Estimates, from a fitted model

For each compound: ML-estimated second-order elastic constant C12 [GPa]; ML-estimated volume per atom [Å³/atom]; ML-estimated incompressibility [GPa]
HoNi2Fe2N 108 12.94 151
Co0.06Cr0.94 92 11.90 181
La2CrSeF7 58 15.44 78
TaNb3Ir3 174 16.27 275
ScSbO4 80 11.54 201
Nb0.5Sc0.5Ge2 61 17.30 118
Nb1.6Cr1.4 140 15.17 200
Zn0.3Hg0.7Au 100 18.30 99
Rb6TbAu14 39.5 25.5 46.1
MnZn2 67 14.52 86
Au2Na7Sb2 18.3 26.6 26.7
Y0.4Ce0.6Ag 46.9 25.1 57
Cs2NaBiBr6 10.6 37.1 16.5
Nd6Zn23 (Fm-3m) 54 18.82 73
KCaF3 (potassium calcium trifluoride) 22.8 16.75 50
GaAsS4 2.06 23.6 22.2